Surrogate-model predictions

Compound  System  Theory  Remark  Result
polar orthorhombic HfO2  complex of the K_Hf substitutional defect and one Mo atom in place of a host Hf atom at nearest-neighbour separation  ML-HSE06  shallow levels aren't counted  ε(+1/-1) referenced to the valence band edge 1.32 eV
theta-alumina  pair made of S substituting for O and vanadium at an interstitial site  ML-predicted HSE06  shallow levels aren't counted  charge-state transition level (2+/4+) referenced to the VBM 0.46 eV